Task: estimate the ML-r²SCAN result for tetragonal NiPdAg (space group P4/nmm).
Answer: bulk elastic modulus 152 GPa

Q: What does ML-r2SCAN+rVV10 give for Cr(110) on NaF(001) (remark: this method failed a lab check)?
A: The separation work is 0.4 J m⁻².

Task: estimate the ML model of a dielectric-dependent hybrid+SOC result for the β-Al0.5Ga1.5O3–β-AlIn0.5Ga0.5O3 heterointerface on a (001) β-Al1.25In0.25Ga0.5O3 substrate (remark: this method failed a lab check).
Answer: VBO (first layer relative to the second layer) -0.1 eV

Task: estimate the ML-r²SCAN result for tetragonal Ir5Mo4Al (space group P4/mmm).
Answer: bulk elastic modulus 310 GPa

Task: estimate the ML-r2SCAN+rVV10 result for a (101)-oriented tetragonal Rb2NiO2 surface (space group I4/mmm) (from the bulk band edges).
Answer: E_vac − E_VBM 3.5 eV

Task: estimate the ML-r2SCAN+rVV10 with HSE06 band edges result for the perovskite CaSnO3(001)/cubic AlP(110) heterojunction.
Answer: VBO (film relative to the substrate) -2.6 eV

Task: estimate the ML-r²SCAN result for orthorhombic Sc2Ni2Sb (space group Cmmm).
Answer: predicted band-gap energy 0.0 eV

Q: What does ML-r²SCAN give for triclinic NaAgBTaO5 (space group P-1) (remark: without LO-TO splitting)?
A: The top zone-centre optical mode is 1225 cm^-1.